Estimated by a model fitted to DFT

estimated r²SCAN+rVV10 predicts that Ca(001) on C(111) (diamond structure) (remark: this method failed its lab check) has a work of separation of 1.5 J/m2.
estimated r²SCAN+rVV10 predicts that cubic V3Sn(111) on AlB2-type ThNi2(0001) has a work of separation of 5.1 J/m2.
estimated r²SCAN+rVV10 predicts that tetragonal FeNi(001) on cubic LaRu2(110) has a work of separation of 4 J/m2.
estimated r²SCAN+rVV10 gives orthorhombic ScAlN2(010) [wurtzite (10-10)] on trigonal MgBr2(0001) a work of separation of 0.5 J/m2.
estimated r²SCAN+rVV10 gives P-62m Yb3Si5(10-11) on Fm-3m Ni(100) a work of separation of 3.8 J/m2.
estimated r²SCAN+rVV10 gives P-3m1 SiTe2(0001) on Pm-3m TlCl(110) (remark: this method failed a lab check: work of separation) a work of separation of 0.3 J/m2.
estimated r²SCAN+rVV10 predicts that hexagonal Zn(0001) on cubic MgAg(110) has a work of separation of 1.6 J/m2.
estimated r²SCAN+rVV10 predicts that tetragonal CuAl2(211) on bcc Li(100) has a work of separation of 1.8 J/m2.
estimated r²SCAN+rVV10 predicts that Fm-3m CoSi2(111) on Aea2 Si2CN4(100) (remark: this method failed a lab check: work of separation) has a work of separation of 1.3 J/m2.
estimated r²SCAN+rVV10 predicts that Heusler Co2FeSi(110) on L12 Ni3Si(110) has a work of separation of 4.8 J/m2.
estimated r²SCAN+rVV10 predicts that fcc Pd(111) on orthorhombic TiSi(110) has a work of separation of 4.1 J/m2.
estimated r²SCAN+rVV10 predicts that Fm-3m HoAs(100) on P4/nmm BiOF(001) (remark: this method failed a lab check: work of separation) has a work of separation of 0.9 J/m2.
estimated r²SCAN+rVV10 predicts that Zn(0001) on MgO(110) (rock salt structure) (remark: this method failed a lab check: a work of adhesion's change between two substrates) has a work of separation of 1.5 J/m2.
estimated r²SCAN+rVV10 gives trigonal Sc2C(10-10) on bcc Ta(100) a work of separation of 3.5 J/m2.
estimated r²SCAN+rVV10 predicts that hexagonal AlB2(10-11) on orthorhombic LaInO3(001) (remark: this method failed a lab check: work of separation) has a work of separation of 2.2 J/m2.
estimated r²SCAN+rVV10 predicts that fcc Cu(110) on B2 PrMg(100) has a work of separation of 2.4 J/m2.
estimated r²SCAN+rVV10 predicts that fcc Pd(111) on α-GaGeTe(0001) (remark: this method failed a lab check: work of separation) has a work of separation of 1.3 J/m2.
estimated r²SCAN+rVV10 gives Fm-3m NbN(100) on F-43m ZnSe(100) (remark: this method failed a lab check: work of separation) a work of separation of 0.9 J/m2.
estimated r²SCAN+rVV10 gives Cu3Au-type PaIr3(100) on hexagonal PtSn(10-11) a work of separation of 3.4 J/m2.
estimated r²SCAN+rVV10 gives orthorhombic CuTe(001) on hexagonal HfB2(10-11) a work of separation of 0.9 J/m2.
estimated r²SCAN+rVV10 gives Pu2C3-type Y2C3(100) on CrB-type NiB(010) a work of separation of 2 J/m2.
estimated r²SCAN+rVV10 gives trigonal TiSe2(0001) on tetragonal MgSiAs2(100) (remark: this method failed a lab check: work of separation) a work of separation of 0.5 J/m2.
estimated r²SCAN+rVV10 gives monoclinic Pd5B2(100) on trigonal BaSb2O6(10-11) (remark: this method failed a lab check: work of separation) a work of separation of 1.2 J/m2.
estimated r²SCAN+rVV10 gives rhombohedral HgIn(10-14) on monoclinic Gd3BiO3(001) (remark: this method failed a lab check: work of separation) a work of separation of 0.9 J/m2.